Neural-network predictions for materials that may not exist.

With ML-r2SCAN with HSE06 band edges, we obtain for Hf on the Zn site in cubic Sc₂ZnS₄ (space group Fd3̄m, no. 227) (in the growth that favours it most) (remark: further charges may be stable) a defect formation energy E^f for a mid-gap Fermi level of -0.63 eV.
Calculations on monoclinic MoIrYCaO₆ (space group Pc, no. 7) with ML-r2SCAN yield a bulk modulus of 193 GPa.
Calculations on Ge₃₈Te₂₄Se₃₈ glass (at.%) with ML-r2SCAN+rVV10 (remark: a learned potential made the glass) yield a Young's modulus (Y) of 21.4 GPa.
Calculations on a neutral vacancy on the Ta sublattice in tetragonal Ta₅Hf₄ (space group I4/mmm, no. 139) (Ta-rich) with ML-r2SCAN yield an energy of formation of 2.29 eV.
With ML-r2SCAN+rVV10, we obtain for Sc(0001) on OsO2(110) (rutile structure) (remark: this method failed a lab check) an interfacial work of separation of 5.80 J/m².
Calculations on tetragonal MgH₂F₂ (space group P4₂/mmc, no. 131) with ML-HSE06 yield an estimated band-gap energy of 8.22 eV.
Calculations on orthorhombic PtLi₂O₂ (space group Immm, no. 71) with ML-r2SCAN yield an E_f of -1.52 eV/atom.
With ML-r2SCAN+rVV10, we obtain for a (101̄2)-oriented surface of hexagonal Ti₅SbAsRu₁₀O₅ (space group P6̄2m, no. 189) a work function φ of 4.35 eV.